At the ML-HSE06 with spin–orbit coupling level, the junction between Si1−xGex (x = 0.25) and InxGa1−xAs (x = 0.875) grown on Si0.375Ge0.625(001) (remark: this method failed a lab check) shows a valence band step from In0.875Ga0.125As to Si0.75Ge0.25 of -0.37 eV.
At the ML-HSE06 with spin–orbit coupling level, the junction between InxGa1−xAs (x = 0.4375) and AlAs1−xPx (x = 0.0625) grown on InP(110) (remark: this method failed a lab check) shows a valence band step from AlAs0.9375P0.0625 to In0.4375Ga0.5625As of 0.43 eV.
According to ML-HSE06 with spin–orbit coupling, the junction between InxAl1−xAs (x = 0.6875) and In0.5625Al0.4375As0.5625Sb0.4375 grown on InP(001) (remark: this method failed a lab check) has a valence band step from In0.5625Al0.4375As0.5625Sb0.4375 to In0.6875Al0.3125As of -0.47 eV.
At the ML-HSE06 with spin–orbit coupling level, the junction between AlxGa1−xSb (x = 0.4375) and InxAl1−xSb (x = 0.875) grown on In0.75Ga0.25Sb(001) (remark: this method failed a lab check) shows a valence band step from In0.875Al0.125Sb to Al0.4375Ga0.5625Sb of 0.02 eV.
According to ML-HSE06 with spin–orbit coupling, the junction between GaAs1−xSbx (x = 0.625) and ZnxMg1−xSe (x = 0.6875) grown on InP(001) (remark: this method failed a lab check) has a valence band step from Zn0.6875Mg0.3125Se to GaAs0.375Sb0.625 of 1.62 eV.
According to ML-HSE06 with spin–orbit coupling, the junction between In0.4375Al0.0625Ga0.5As0.5P0.5 and GaAs1−xPx (x = 0.875) grown on GaAs(001) (remark: this method failed a lab check) has a valence band step from GaAs0.125P0.875 to In0.4375Al0.0625Ga0.5As0.5P0.5 of 0.07 eV.
At the ML-HSE06 with spin–orbit coupling level, Hg0.1875Zn0.6875Cd0.125Se/GaAs0.5P0.375Sb0.125 on GaAs(110) (remark: this method failed a lab check) shows a valence band step from GaAs0.5P0.375Sb0.125 to Hg0.1875Zn0.6875Cd0.125Se of -0.61 eV.
At the ML-HSE06 with spin–orbit coupling level, the junction between AlSb and In0.8125Al0.1875As0.6875Sb0.3125 grown on GaSb(001) (remark: this method failed a lab check) shows a valence band step from In0.8125Al0.1875As0.6875Sb0.3125 to AlSb of -0.01 eV.
At the ML-HSE06 with spin–orbit coupling level, the junction between AlAs and InxGa1−xP (x = 0.625) grown on GaAs(001) (remark: this method failed a lab check) shows a valence band step from In0.625Ga0.375P to AlAs of -0.13 eV.
At the ML-HSE06 with spin–orbit coupling level, the junction between In0.0625Al0.9375As0.1875P0.8125 and In0.25Al0.625Ga0.125As0.375Sb0.625 grown on InP(001) (remark: this method failed a lab check) shows a valence band step from In0.25Al0.625Ga0.125As0.375Sb0.625 to In0.0625Al0.9375As0.1875P0.8125 of -0.92 eV.
According to ML-HSE06 with spin–orbit coupling, the junction between In0.875Ga0.125As0.375P0.625 and Hg0.6875Zn0.3125S0.75Se0.25 grown on InAs(001) (remark: this method failed a lab check) has a valence band step from Hg0.6875Zn0.3125S0.75Se0.25 to In0.875Ga0.125As0.375P0.625 of 0.27 eV.
According to ML-HSE06 with spin–orbit coupling, In0.1875Ga0.8125As0.5625P0.4375/AlAs0.8125P0.0625Sb0.125 on In0.8125Al0.1875As(001) (remark: this method failed a lab check) has a valence band step from AlAs0.8125P0.0625Sb0.125 to In0.1875Ga0.8125As0.5625P0.4375 of 0.29 eV.
According to ML-HSE06 with spin–orbit coupling, the junction between AlAs1−xPx (x = 0.5) and GaAs1−xSbx (x = 0.1875) grown on AlAs0.5P0.5(001) (remark: this method failed a lab check) has a valence band step from GaAs0.8125Sb0.1875 to AlAs0.5P0.5 of -1.23 eV.
At the ML-HSE06 with spin–orbit coupling level, the junction between InxGa1−xAs (x = 0.5625) and InxGa1−xP (x = 0.3125) grown on GaAs(001) (remark: this method failed a lab check) shows a valence band step from In0.3125Ga0.6875P to In0.5625Ga0.4375As of 0.60 eV.
According to ML-HSE06 with spin–orbit coupling, the junction between GaN and MgxZn1−xO (x = 0.25) grown on ZnO(0001) (remark: this method failed a lab check) has a valence band step from Mg0.25Zn0.75O to GaN of 0.20 eV.
At the ML-HSE06 with spin–orbit coupling level, the junction between InxAl1−xAs (x = 0.125) and GaAs1−xSbx (x = 0.0625) grown on In0.0625Al0.9375P(001) (remark: this method failed a lab check) shows a valence band step from GaAs0.9375Sb0.0625 to In0.125Al0.875As of -0.59 eV.
At the ML-HSE06 with spin–orbit coupling level, Si0.28125Ge0.71875/Si0.875Sn0.125 on Si(001) (remark: this method failed a lab check) shows a valence band step from Si0.875Sn0.125 to Si0.28125Ge0.71875 of 0.25 eV.
At the ML-HSE06 with spin–orbit coupling level, the junction between In0.5625Al0.4375As0.25P0.75 and InxAl1−xAs (x = 0.1875) grown on In0.25Al0.75As(001) (remark: this method failed a lab check) shows a valence band step from In0.1875Al0.8125As to In0.5625Al0.4375As0.25P0.75 of -0.13 eV.
According to ML-HSE06 with spin–orbit coupling, the junction between In0.6875Ga0.3125As0.75P0.25 and InxGa1−xSb (x = 0.125) grown on InAs0.9375Sb0.0625(110) (remark: this method failed a lab check) has a valence band step from In0.125Ga0.875Sb to In0.6875Ga0.3125As0.75P0.25 of -0.61 eV.
At the ML-HSE06 with spin–orbit coupling level, the junction between In0.3125Ga0.6875As0.4375P0.5625 and Al0.8125Ga0.1875As0.6875Sb0.3125 grown on GaAs0.75Sb0.25(001) (remark: this method failed a lab check) shows a valence band step from Al0.8125Ga0.1875As0.6875Sb0.3125 to In0.3125Ga0.6875As0.4375P0.5625 of -0.15 eV.
According to ML-HSE06 with spin–orbit coupling, the junction between GaP1−xSbx (x = 0.0625) and InxAl1−xP (x = 0.375) grown on Ge(110) (remark: this method failed a lab check) has a valence band step from In0.375Al0.625P to GaP0.9375Sb0.0625 of 0.61 eV.
According to ML-HSE06 with spin–orbit coupling, the junction between Zn0.375Cd0.625S0.5625Se0.4375 and Ge grown on GaAs(110) (remark: this method failed a lab check) has a valence band step from Ge to Zn0.375Cd0.625S0.5625Se0.4375 of -1.64 eV.
At the ML-HSE06 with spin–orbit coupling level, the junction between AlxGa1−xAs (x = 0.3125) and InxGa1−xAs (x = 0.25) grown on GaAs(110) (remark: this method failed a lab check) shows a valence band step from In0.25Ga0.75As to Al0.3125Ga0.6875As of -0.31 eV.
According to ML-HSE06 with spin–orbit coupling, the junction between ZnxCd1−xSe (x = 0.625) and ZnxMg1−xSe (x = 0.4375) grown on InP(110) (remark: this method failed a lab check) has a valence band step from Zn0.4375Mg0.5625Se to Zn0.625Cd0.375Se of 0.46 eV.
At the ML-HSE06 with spin–orbit coupling level, the junction between ZnS0.0625Se0.875Te0.0625 and ZnxMg1−xSe (x = 0.25) grown on Zn0.625Cd0.375S0.125Se0.875(110) (remark: this method failed a lab check) shows a valence band step from Zn0.25Mg0.75Se to ZnS0.0625Se0.875Te0.0625 of 0.79 eV.
At the ML-HSE06 with spin–orbit coupling level, the junction between GaAs and Al0.9375Ga0.0625As0.8125P0.1875 grown on AlAs0.4375Sb0.5625(001) (remark: this method failed a lab check) shows a valence band step from Al0.9375Ga0.0625As0.8125P0.1875 to GaAs of 0.55 eV.
According to ML-HSE06 with spin–orbit coupling, the junction between InxGa1−xAs (x = 0.5625) and InxAl1−xAs (x = 0.5) grown on InAs(001) (remark: this method failed a lab check) has a valence band step from In0.5Al0.5As to In0.5625Ga0.4375As of 0.25 eV.
According to ML-HSE06 with spin–orbit coupling, the junction between InAs and In0.1875Al0.0625Ga0.75As0.5Sb0.5 grown on InAs(001) (remark: this method failed a lab check) has a valence band step from In0.1875Al0.0625Ga0.75As0.5Sb0.5 to InAs of -0.39 eV.
At the ML-HSE06 with spin–orbit coupling level, the junction between InxGa1−xAs (x = 0.5625) and In0.125Ga0.875As0.625Sb0.375 grown on GaAs(001) (remark: this method failed a lab check) shows a valence band step from In0.125Ga0.875As0.625Sb0.375 to In0.5625Ga0.4375As of -0.39 eV.
At the ML-HSE06 with spin–orbit coupling level, In0.25Ga0.75As/InP on GaAs(110) (remark: this method failed a lab check) shows a valence band step from InP to In0.25Ga0.75As of 0.35 eV.
At the ML-HSE06 with spin–orbit coupling level, ZnS/In0.625Al0.25Ga0.125As0.8125P0.1875 on InP(001) (remark: this method failed a lab check) shows a valence band step from In0.625Al0.25Ga0.125As0.8125P0.1875 to ZnS of -0.87 eV.
At the ML-HSE06 with spin–orbit coupling level, Zn0.6875Mg0.3125S0.75Se0.25/In0.6875Al0.3125P on GaAs(001) (remark: this method failed a lab check) shows a valence band step from In0.6875Al0.3125P to Zn0.6875Mg0.3125S0.75Se0.25 of -0.98 eV.